ML-HSE06 gives a F atom occupying an O lattice site in SrCuO2 in #14 (remark: further charges may be stable) a (0/-) charge transition level above the VBM of 2.1 eV. ML-DD-RSH-CAM gives a P vacancy defect in LaZn3Ge2P17 in #4 (remark: further charges may be stable) a (0/-) charge transition level above the VBM of 0.8 eV. ML-HSE06 predicts that a Mn atom occupying an Al lattice site in Al2SiO5 in #58 (remark: further charges may be stable) has a (0/-) charge transition level above the VBM of 4.2 eV. ML-HSE06 gives an O atom occupying a P lattice site in GaAlAsP in #25 (remark: further charges may be stable) a (0/-) charge transition level above the VBM of 1.2 eV. ML-r²SCAN+rVV10 with HSE06 band edges gives a Mn atom occupying an In lattice site in Ag2In2TeSe3 in #5 (remark: further charges may be stable) a (0/-) charge transition level above the VBM of 0.3 eV. ML-r²SCAN+rVV10 with HSE06 band edges gives Sb on Ge's site in CuInGeSe4 in I-4 (remark: further charges may be stable) a (0/-) charge transition level above the VBM of 1.1 eV. ML-r²SCAN with HSE06 band edges predicts that a N atom occupying an O lattice site in LiCuCO3 in #14 (remark: further charges may be stable) has a (0/-) charge transition level above the VBM of 1.4 eV. ML-HSE06 predicts that a Be atom occupying a B lattice site in Mg8B5N10I in #74 (remark: further charges may be stable) has a (0/-) charge transition level above the VBM of 1.1 eV. ML-r²SCAN with HSE06 band edges predicts that an Au-on-Ra antisite in RaSr8MgAu4O16 in #1 (remark: further charges may be stable) has a (0/-) charge transition level above the VBM of 1.5 eV. ML-r²SCAN with HSE06 band edges predicts that Zr on Y's site in YBiO3 in Pnma (remark: further charges may be stable) has a (0/-) charge transition level above the VBM of 3.0 eV. ML-r²SCAN with HSE06 band edges predicts that an Al atom occupying a Sn lattice site in Be2SnSiAs4 in #82 (remark: further charges may be stable) has a (0/-) charge transition level above the VBM of 0.0 eV. ML-r²SCAN with HSE06 band edges predicts that C on N's site in PbZn16Ge8Si7N32 in P1 (remark: further charges may be stable) has a (0/-) charge transition level above the VBM of 1.4 eV. ML-HSE06 gives As on Te's site in Ca4TaCu3Sb2Te5 in P21 (remark: further charges may be stable) a (0/-) charge transition level above the VBM of 0.0 eV. ML-r²SCAN+rVV10 with HSE06 band edges gives a Br vacancy defect in cesium bismuth bromide (Cs3Bi2Br9) in #164 (remark: further charges may be stable) a (0/-) charge transition level above the VBM of 2.7 eV. ML-r²SCAN+rVV10 with HSE06 band edges predicts that an I atom occupying an O lattice site in terbium metaborate (TbB3O6) in #1 (remark: further charges may be stable; 4f levels left out) has a (0/-) charge transition level above the VBM of 4.9 eV. ML-HSE06 predicts that a N atom occupying an O lattice site in strontium zinc oxide (SrZnO2) in #62 (remark: further charges may be stable) has a (0/-) charge transition level above the VBM of 2.0 eV.